Estimated by a model fitted to DFT

## P-3m1 PtTe<sub>2</sub>(0001) on F-43m ZnSe(111)B
ML-predicted r²SCAN+rVV10 results
remark: this method failed a lab check: work of separation
work of interfacial separation: 0.5 J m-2

## R-3m Y<sub>2</sub>C(0001) on Fm-3m CsF(100)
ML-predicted r²SCAN+rVV10 results
remark: this method failed a lab check: work of separation
work of interfacial separation: 0.5 J m-2

## R-3c Ti2O3(0001) on R-3m PtCoO2(0001)
ML-predicted r²SCAN+rVV10 results
work of interfacial separation: 5.2 J m-2

## P4/mmm MnIr(112) on R-3m Bi<sub>4</sub>Se<sub>3</sub>(0001)
ML-predicted r²SCAN+rVV10 results
work of interfacial separation: 1.8 J m-2

## Fm-3m Pt(111) on I4/mmm Na<sub>4</sub>OI<sub>2</sub>(001)
ML-predicted r²SCAN+rVV10 results
remark: this method failed a lab check: work of separation
work of interfacial separation: 0.7 J m-2

## Cmcm CaAg(010) on P4/mmm MnPd(001)
ML-predicted r²SCAN+rVV10 results
work of interfacial separation: 2 J m-2

## Pm-3m YPt3(100) on Fm-3m Rh2P(111)
ML-predicted r²SCAN+rVV10 results
work of interfacial separation: 3.2 J m-2

## P2<sub>1</sub>2<sub>1</sub>2 Pd<sub>7</sub>Se<sub>4</sub>(100) on I-42m NiSi<sub>3</sub>P<sub>4</sub>(100)
ML-predicted r²SCAN+rVV10 results
remark: this method failed a lab check: work of separation
work of interfacial separation: 2.2 J m-2